Estimates, from a fitted model

# ML-estimated energy gap [electron volts]; ML-estimated ΔH_f [eV atom⁻¹]; ML-estimated total thermal conductivity [W/(m K)]; ML-estimated Young's modulus [GPa]; ML-estimated Debye temperature θ_D [K]
BaNaSbO3 is 3.28 -2.2 1.30 58 250
Li3SBr is 4.86 -1.6 2.31 57 380
Cs3Sb0.25Bi1.75Cl9 is 3.01 -1.6 0.296 19 140
Rb2Ca(SeO3)2 is 5.25 -1.9 1.33 52 280
Na0.1Li0.9NbO3 is 3.77 -2.8 3.19 160 530
Cs0.75K2.25Ga3Ge7Se20 is 2.29 -0.66 0.67 34 190
Rb2Si2Hg3S8 is 2.85 -0.8 0.52 32 170
Ca3Ga0.25In0.75As3 is 1.18 -1.1 1.43 70 280